# Estimates from a network trained on simulations for possibly hypothetical materials

According to ML-DFT-r2SCAN, amorphous HfNbOxNy (Hf:Nb = 74:26, O:N = 50:50) (remark: a learned potential made the glass) has a low-frequency dielectric constant of 26.9.
According to ML-DFT-r2SCAN, amorphous Se62Zn16In13Si9 oxide (remark: a learned potential made the glass) has a low-frequency dielectric constant of 9.1.
According to ML-DFT-r2SCAN, amorphous Al36Sr35Mo15Hf14 oxide (remark: a learned potential made the glass) has a low-frequency dielectric constant of 11.7.
At the ML-DFT-r2SCAN level, amorphous SiBaOxNy (Si:Ba = 72:28, O:N = 78:22) (remark: a learned potential made the glass) shows a low-frequency dielectric constant of 8.7.
At the ML-DFT-r2SCAN level, amorphous As7Sn93 (remark: a learned potential made the glass) shows a low-frequency dielectric constant of 26.2.
At the ML-DFT-r2SCAN level, amorphous Sn0.53In0.3Pb0.17O1.68 (remark: a learned potential made the glass) shows a low-frequency dielectric constant of 16.4.
According to ML-DFT-r2SCAN, amorphous SiZrBOxNy (Si:Zr:B = 88:6:6, O:N = 63:37) (remark: a learned potential made the glass) has a low-frequency dielectric constant of 6.01.
At the ML-DFT-r2SCAN level, amorphous B0.64C0.05N0.31 (2.341 g/cc) (remark: a learned potential made the glass) shows a low-frequency dielectric constant of 9.7.
At the ML-DFT-r2SCAN level, amorphous In0.54Sn0.28W0.18O1.91 (remark: a learned potential made the glass) shows a low-frequency dielectric constant of 15.9.
At the ML-DFT-r2SCAN level, amorphous Zn72Sn26Al2 oxide (remark: a learned potential made the glass) shows a low-frequency dielectric constant of 13.9.
According to ML-DFT-r2SCAN, amorphous Ge0.42Hf0.29La0.22Ti0.07O1.89 (remark: a learned potential made the glass) has a low-frequency dielectric constant of 15.0.
According to ML-DFT-r2SCAN, amorphous Zr49Nb30Hf21 oxide (remark: a learned potential made the glass) has a low-frequency dielectric constant of 22.6.
At the ML-DFT-r2SCAN level, a-Al28.5Si7.3B2.7O61.5 (remark: a learned potential made the glass) shows a low-frequency dielectric constant of 7.22.
According to ML-DFT-r2SCAN, amorphous Al0.91O0.03H0.06 (2.380 g/cc) (remark: a learned potential made the glass) has a low-frequency dielectric constant of 15.8.
At the ML-DFT-r2SCAN level, amorphous LaHfZrOxNy (La:Hf:Zr = 50:32:18, O:N = 50:50) (remark: a learned potential made the glass) shows a low-frequency dielectric constant of 26.1.
At the ML-DFT-r2SCAN level, amorphous Zn54Ag29Si17 oxide (remark: a learned potential made the glass) shows a low-frequency dielectric constant of 12.0.
At the ML-DFT-r2SCAN level, amorphous In0.18Sb0.32Se0.5 (remark: a learned potential made the glass) shows a low-frequency dielectric constant of 32.3.
According to ML-DFT-r2SCAN, amorphous Si0.61B0.29Ge0.1O1.855 (remark: a learned potential made the glass) has a low-frequency dielectric constant of 3.82.
At the ML-DFT-r2SCAN level, amorphous In0.44Ag0.22Sb0.34 (remark: a learned potential made the glass) shows a low-frequency dielectric constant of 30.1.
At the ML-DFT-r2SCAN level, amorphous Zr0.6Ti0.28Ge0.12O2 (remark: a learned potential made the glass) shows a low-frequency dielectric constant of 22.2.
At the ML-DFT-r2SCAN level, amorphous SiZrOxNy (Si:Zr = 81:19, O:N = 75:25) (remark: a learned potential made the glass) shows a low-frequency dielectric constant of 7.11.
At the ML-DFT-r2SCAN level, amorphous Zn0.47In0.34Hf0.12Ga0.07O1.325 (remark: a learned potential made the glass) shows a low-frequency dielectric constant of 15.3.
According to ML-DFT-r2SCAN, amorphous Sn60S24Ga16 oxide (remark: a learned potential made the glass) has a low-frequency dielectric constant of 11.2.
At the ML-DFT-r2SCAN level, amorphous B0.71Ta0.29O1.79 (remark: a learned potential made the glass) shows a low-frequency dielectric constant of 7.6.